* amorphous Se0.44Sb0.25As0.17Ga0.14: ML-DFT-HSE06 (remark: a learned potential made the glass) estimated electronic band gap ignoring tail states 1.74 eV
* amorphous Ge0.43Te0.36Se0.21: ML-DFT-HSE06 (remark: a learned potential made the glass) estimated electronic band gap ignoring tail states 1.40 eV
* amorphous Te0.7Si0.22Ge0.08: ML-r2SCAN+D3 (remark: a learned potential made the glass) estimated electronic band gap ignoring tail states 1.18 eV
* amorphous Si0.75Sr0.15Ta0.1O1.9: ML-DFT-HSE06 (remark: a learned potential made the glass) estimated electronic gap counting tail states 5.24 eV
* amorphous silicon strontium oxynitride (Sr/(Si+Sr) = 0.12, N/(N+O) = 0.09): ML-DFT-HSE06 (remark: a learned potential made the glass) estimated electronic gap counting tail states 4.82 eV
* amorphous Se0.61As0.23Sb0.1Si0.06: ML-DFT-HSE06 (remark: a learned potential made the glass) estimated electronic band gap ignoring tail states 2.23 eV
* amorphous Si0.47Sc0.35Ti0.18O1.82: ML-DFT-r2SCAN (remark: a learned potential made the glass) estimated electronic gap counting tail states 3.32 eV
* amorphous Si0.37La0.38Ti0.18Al0.07O1.78: ML-DFT-r2SCAN (remark: a learned potential made the glass) estimated electronic gap counting tail states 3.58 eV
* amorphous titanium germanium scandium oxynitride (Ge/(Ti+Ge+Sc) = 0.28, Sc/(Ti+Ge+Sc) = 0.17, N/(N+O) = 0.27): ML-DFT-r2SCAN (remark: a learned potential made the glass) estimated electronic gap counting tail states 2.29 eV
* amorphous yttrium silicon oxynitride (Si/(Y+Si) = 0.49, N/(N+O) = 0.11): ML-DFT-HSE06 (remark: a learned potential made the glass) estimated electronic gap counting tail states 4.87 eV
* amorphous Si64Al36 oxynitride with 9% N: ML-DFT-r2SCAN (remark: a learned potential made the glass) estimated electronic gap counting tail states 4.06 eV
* amorphous S0.62Sb0.3Se0.08: ML-r2SCAN+D3 (remark: a learned potential made the glass) estimated electronic band gap ignoring tail states 1.44 eV
* amorphous Si46Mg44Ti10 oxide: ML-DFT-r2SCAN (remark: a learned potential made the glass) estimated electronic gap counting tail states 3.24 eV
* amorphous silicon lanthanum oxynitride (La/(Si+La) = 0.45, N/(N+O) = 0.1): ML-DFT-HSE06 (remark: a learned potential made the glass) estimated electronic gap counting tail states 4.94 eV
* amorphous gallium magnesium oxynitride (Mg/(Ga+Mg) = 0.25, N/(N+O) = 0.2): ML-DFT-HSE06 (remark: a learned potential made the glass) estimated electronic gap counting tail states 3.37 eV
* Ge12Si17As71 glass (at.%): ML-DFT-HSE06 (remark: a learned potential made the glass) estimated electronic band gap ignoring tail states 1.80 eV
* amorphous S0.74Te0.16Sb0.1: ML-DFT-HSE06 (remark: a learned potential made the glass) estimated electronic band gap ignoring tail states 1.86 eV
* amorphous Si0.81Sc0.19O1.91: ML-DFT-r2SCAN (remark: a learned potential made the glass) estimated electronic gap counting tail states 4.50 eV
* amorphous As0.58Ge0.27Te0.08Si0.07: ML-DFT-HSE06 (remark: a learned potential made the glass) estimated electronic band gap ignoring tail states 1.58 eV
* amorphous Be62Si28Ta10 oxide: ML-DFT-HSE06 (remark: a learned potential made the glass) estimated electronic gap counting tail states 5.18 eV
* amorphous Te0.62As0.28Si0.1: ML-DFT-HSE06 (remark: a learned potential made the glass) estimated electronic band gap ignoring tail states 1.44 eV
* amorphous silicon lanthanum titanium oxynitride (La/(Si+La+Ti) = 0.25, Ti/(Si+La+Ti) = 0.11, N/(N+O) = 0.4): ML-DFT-HSE06 (remark: a learned potential made the glass) estimated electronic gap counting tail states 3.44 eV
* amorphous Te25Si15As9Se33S18: ML-DFT-HSE06 (remark: a learned potential made the glass) estimated electronic band gap ignoring tail states 2.05 eV
* amorphous Mg0.44Si0.42Ti0.14O1.56: ML-DFT-HSE06 (remark: a learned potential made the glass) estimated electronic gap counting tail states 4.58 eV